Machine-learning estimates, not calculations

[surrogate r2SCAN+rVV10] CuAu (001)/Lu2Si2O7 (010) stack (remark: this method failed a lab check: work of separation): work of separation = 1.4 J/m²
[surrogate r2SCAN+rVV10] Ir4Si5 (001)/ZrSiS (001) stack: work of separation = 1.1 J/m²
[surrogate r2SCAN+rVV10] F-43m InAs(110) on Fddd Sc2Te3(001): work of separation = 1 J/m²
[surrogate r2SCAN+rVV10] LaPt2 (100)/ScSb (100) stack: work of separation = 1.8 J/m²
[surrogate r2SCAN+rVV10] Nb3Ge (100)/Gd2BiO2 (001) stack: work of separation = 3 J/m²
[surrogate r2SCAN+rVV10] CuInSe2 (110)/TiCoSb (110) stack: work of separation = 2 J/m²
[surrogate r2SCAN+rVV10] DyH2 (111)/TaIr3 (111) stack: work of separation = 3.1 J/m²
[surrogate r2SCAN+rVV10] YB12 (111)/Ti2InN (0001) stack: work of separation = 8.4 J/m²
[surrogate r2SCAN+rVV10] CuPd (110) on LiF (001) (remark: this method failed a lab check: a work of adhesion's change between two substrates): work of separation = 0.4 J/m²
[surrogate r2SCAN+rVV10] AcH2 (111)/TbHg (100) stack: work of separation = 1.9 J/m²
[surrogate r2SCAN+rVV10] LuPd (111)/Y2C (0001) stack: work of separation = 2.4 J/m²
[surrogate r2SCAN+rVV10] YGe3 (010)/SrTl (110) stack: work of separation = 1.7 J/m²